Surrogate-model predictions

crystal & symmetry & system & functional & result \\
\hline
Si2N2O & Cmc21 & complex of substitutional Sc on the Si sublattice and an extra, interstitial H atom & surrogate HSE06 & charge-neutral pair binding energy 5.02 eV \\
hexagonal La2O3 & - & Zr substituting for La directly beside Cl substituting for O & ML-predicted HSE06 & binding energy (positive if they attract) (Cl_O(0) + Zr_La(-1) → Cl_O–Zr_La(-1)) 0.75 eV \\
zinc-blende InP & F-43m & S_P-Cl_i complex & ML-predicted HSE06 & energy gain upon S_P(+1) + Cl_i(+1) → S_P–Cl_i(+2) -0.22 eV \\
HfO2 & Pca21 & complex of a single W atom replacing Hf and K on the Hf sublattice at nearest-neighbour separation & ML-predicted HSE06 & binding energy (positive if they attract) (K_Hf(-3) + W_Hf(-1) → K_Hf–W_Hf(-4)) -0.21 eV \\
4H-SiC & - & substitutional Li on the C site with Au occupying one Si site as its nearest neighbour & surrogate HSE06 & neutral complex dissociation energy 3.42 eV \\
wurtzite ZnO & - & Na at an interstitial site and Cl occupying one O site on neighbouring sites & estimated HSE06 & binding energy for all-neutral constituents -0.43 eV \\
BN & F-43m & interstitial F atom paired with substitutional Cl on the N site at nearest-neighbour distance & surrogate HSE06 & energy released by the reaction Cl_N(0) + F_i(-1) → Cl_N–F_i(-1) 1.21 eV \\
monoclinic ZrO2 & - & Te on O's site next to interstitial Li & surrogate HSE06 & energy lowering upon pairing, Te_O(+2) + Li_i(+1) → Te_O–Li_i(+3) 0.08 eV \\
diamond-cubic Ge & - & substitutional Al on the Ge site immediately neighbouring K at a site normally held by Ge & estimated HSE06 & binding energy of the -2 complex 0.37 eV \\
rutile SnO2 & P42/mnm & nearest-neighbour pair of Ti substituting for Sn and the Ga_Sn substitutional defect & ML-estimated HSE06 & binding energy for Ga_Sn(-1) + Ti_Sn(0) → Ga_Sn–Ti_Sn(-1) 0.08 eV \\
In0.5Ga0.5As, with In and Ga in alternate (001) planes (the real alloy is mostly random) & - & tellurium on the arsenic site paired with a nitrogen interstitial & ML-predicted HSE06 & binding energy (positive if they attract) (between neutral defects) 0.64 eV \\
anatase TiO2 & I41/amd & C on the O sublattice in the first coordination shell of La occupying one Ti site & estimated HSE06 & neutral binding energy 2.76 eV \\
diamond cubic Si & - & interstitial Cr next to interstitial F & ML-predicted HSE06 & binding energy of the neutral pair 1.73 eV \\
InGaZnO4 & P2/m & P on O's site next to Zr on Zn's site, an ordered alloy & ML-HSE06 & binding energy (positive if they attract) (P_O(+3) + Zr_Zn(+2) → P_O–Zr_Zn(+5)) -1.57 eV \\
wurtzite AlN & P63mc & Li at an interstitial site paired with a single Ag atom replacing Al at nearest-neighbour distance & ML-HSE06 & charge-neutral pair binding energy 5.53 eV \\
zinc-blende SiGe & F-43m & nearest-neighbor pair of a V_Si vacancy and H substituting for Ge, an ordered alloy & surrogate HSE06 & stabilization energy of the pair in H_Ge(-1) + v_Si(-1) → H_Ge–v_Si(-2) 0.41 eV \\
cubic CaF2 & - & 1NN complex of Ta occupying one Ca site with Na on the Ca sublattice & ML-estimated HSE06 & binding energy (positive if they attract) (Na_Ca(-1) + Ta_Ca(+2) → Na_Ca–Ta_Ca(+1)) 0.88 eV \\
fluorite CeO2 & - & Al occupying one Ce site adjacent to the Na_Ce substitutional defect & ML-HSE06 & binding energy, neutral complex from neutral partners 1.32 eV \\
wurtzite GaN & - & Si substituting for Ga adjacent to interstitial O & ML-estimated HSE06 & fixed-charge binding energy for Si_Ga(+1) + O_i(-2) → Si_Ga–O_i(-1) 0.96 eV \\
ZB GaAs & - & Zr on Ga's site next to interstitial F & ML-estimated HSE06 & binding energy for all-neutral constituents 1.92 eV \\
quartz-type GeO2 & - & first-neighbour pair formed by Cl occupying one O site and one H atom in an interstitial position & estimated HSE06 & binding energy (positive if they attract) (Fermi level at the conduction band's bottom) 1.4 eV \\
Hf0.5Zr0.5O2 in hafnia's polar orthorhombic form, with Hf and Zr in alternate (001) planes & - & nearest-neighbor pair of Ga substituting for Hf and Ca in place of one Zr atom & surrogate HSE06 & complex binding energy for total charge -1 0.85 eV \\
C & Fd-3m & C_i interstitial next to a F_i interstitial & ML-predicted HSE06 & neutral complex dissociation energy 3.95 eV \\
beta-Ga2O3 & C2/m & vacant Ga site in the first coordination shell of interstitial Co & surrogate HSE06 & binding energy associated with v_Ga(-1) + Co_i(+2) → v_Ga–Co_i(+1) 2.79 eV \\